Surrogate-model predictions

When a N_i interstitial beside a Si atom occupying a S site in bulk 2H-MoS2 is calculated with ML-estimated HSE06, the complex binding energy for total charge +1 is 1.58 eV. When a single P atom replacing Te adjacent to the F_i defect in zinc-blende CdTe [F-43m] is calculated with surrogate HSE06, the binding energy for P_Te(-1) + F_i(-1) → P_Te–F_i(-2) is -0.2 eV. We ran ML-HSE06 on Si occupying one C site in the first coordination shell of a single Fe interstitial in 4H-SiC and found that its binding energy (positive if they attract) (Si_C(0) + Fe_i(0) → Si_C–Fe_i(0)) is 0.35 eV. We ran estimated HSE06 on Na substituting for Hf next to a Li_i interstitial in monoclinic HfO2 [P21/c] and found that its binding energy (positive if they attract) (Na_Hf(-3) + Li_i(+1) → Na_Hf–Li_i(-2)) is 1.47 eV. When the Hf_B-In_B pair in bulk hexagonal BN is calculated with surrogate HSE06, the binding energy (positive if they attract) (Hf_B(0) + In_B(0) → Hf_B–In_B(0)) is 0.76 eV. When a gallium atom occupying a lanthanum site next to nickel substituting for lanthanum in hexagonal La2O3 [P-3m1] is calculated with ML-HSE06, the binding energy for all-neutral constituents is 0.28 eV. We ran ML-estimated HSE06 on the 1NN complex of Ga substituting for Al with Na at a site normally held by La in rhombohedral perovskite LaAlO3 and found that its binding energy (attraction positive) for Ga_Al(0) + Na_La(-1) → Ga_Al–Na_La(-1) is 0.06 eV. We ran ML-predicted HSE06 on Lu on B's site next to Te on As's site in zinc-blende BAs and found that its neutral binding energy is 0.03 eV. When a single Be atom replacing Ga as a nearest neighbour of Mo occupying one Ga site in beta-Ga2O3 [C2/m] is calculated with ML-predicted HSE06, the binding energy of the pair in charge state +1 is 0.97 eV. We ran ML-HSE06 on a Ge atom occupying a Cu site next to W in place of one Cu atom in Cu2O [Pn-3m] and found that its binding energy (positive if they attract) (between neutral defects) is 0.51 eV. When the Al_Si-O_i complex in alpha-quartz SiO2 [P3221] is calculated with ML-estimated HSE06, the energy released by the reaction Al_Si(0) + O_i(+1) → Al_Si–O_i(+1) is 1.71 eV. When a Se_O substitution next to tungsten substituting for indium in bixbyite In2O3 is calculated with ML-HSE06, the binding energy of the complex formed via Se_O(+2) + W_In(+3) → Se_O–W_In(+5) is -1.54 eV. We ran ML-predicted HSE06 on Ge on Ga's site next to La on Ga's site in wurtzite GaN and found that its Fermi-level-dependent binding energy at the conduction band's bottom is 0.11 eV. When the Sb_Al-Si_Al pair in wurtzite AlN is calculated with ML-HSE06, the binding energy for all-neutral constituents is 1.03 eV. We ran ML-predicted HSE06 on C on Al's site next to Sr on Al's site in alpha-Al2O3 [R-3c] and found that its energy lowering upon pairing, C_Al(-3) + Sr_Al(-1) → C_Al–Sr_Al(-4) is -0.41 eV. When the Lu_Si-Cr_i complex in orthorhombic Si2N2O is calculated with surrogate HSE06, the binding energy (positive if they attract) (Fermi level at mid-gap) is 1.3 eV.